Estimated by a model fitted to DFT

Compound; Functional; Remark; Work of separation [J/m²]
Fd-3m Bi2Ir2O7(111) on R-3m Y2C(0001); ML-estimated r2SCAN+rVV10; -; 5.21
rhombohedral Bi4Se3 (0001) on top of cubic Mg2Ge (111); ML-estimated r2SCAN+rVV10; this method failed a lab check: work of separation; 0.87
I4/m Ti5Se4(100) on Cmcm CaSO4(001); ML-estimated r2SCAN+rVV10; this method failed a lab check: work of separation; 0.31
cubic MgRh2O4 (100) on top of orthorhombic SrZrO3 (010); ML-estimated r2SCAN+rVV10; -; 2.36
B2 TbMg (100) on top of tetragonal BaCu2O2 (001); ML-estimated r2SCAN+rVV10; this method failed a lab check: work of separation; 2.77
P-6m2 WC(10-10) on P21/c MoO2(010); ML-estimated r2SCAN+rVV10; -; 1.4
cubic LuS (100) on top of cubic BaZrO3 (100); ML-estimated r2SCAN+rVV10; this method failed a lab check: work of separation; 1
L12 NbRh3 (111) on top of L21 Co2FeAl (111); ML-estimated r2SCAN+rVV10; -; 4.1
cubic Nb3Ge (100) on top of cubic NaF (100); ML-estimated r2SCAN+rVV10; this method failed a lab check: work of separation; 0.64
α2-Ti3Al (10-10) on top of cubic SrSe (100); ML-estimated r2SCAN+rVV10; this method failed a lab check: work of separation; 1.56
Cmcm CaSO4(010) on Pn-3m Ag2O(100); ML-estimated r2SCAN+rVV10; -; 0.71
cubic VH2 (111) on top of TaN (10-11) [P-62m]; ML-estimated r2SCAN+rVV10; -; 2.66
half-Heusler HoAuSn (110) on top of cubic K2PtCl6 (110); ML-estimated r2SCAN+rVV10; -; 1.55
tetragonal CoPt (101) on top of trigonal MgBr2 (0001); ML-estimated r2SCAN+rVV10; this method failed a lab check: work of separation; 0.24
monoclinic Te2O5 (001) on top of rhombohedral SmSI (0001); ML-estimated r2SCAN+rVV10; -; 0.14
fcc Pd (100) on top of cubic CuCl (100); ML-estimated r2SCAN+rVV10; this method failed a lab check: work of separation; 1.63
Im-3m Ta(110) on R-3m PtCoO2(01-12); ML-estimated r2SCAN+rVV10; -; 4.35
hexagonal SrPd5 (10-10) on top of β′-TaRu (101); ML-estimated r2SCAN+rVV10; -; 4.46
α2-Ti3Al (0001) on top of cubic ScAl3 (111); ML-estimated r2SCAN+rVV10; -; 3.68
cubic Rb3AuO (110) on top of TiO2 (112) [I41/amd]; ML-estimated r2SCAN+rVV10; -; 0.67
hexagonal SrAg5 (0001) on top of cubic NbO (100); ML-estimated r2SCAN+rVV10; -; 2.19
P63/mcm Sc5Ge3(10-10) on F-43m AlAs(110); ML-estimated r2SCAN+rVV10; this method failed a lab check: work of separation; 2.06
hexagonal Dy (10-10) on top of cubic TiRu (111); ML-estimated r2SCAN+rVV10; -; 3.68
cubic YSe (100) on top of tetragonal PrOBr (001); ML-estimated r2SCAN+rVV10; this method failed a lab check: work of separation; 0.65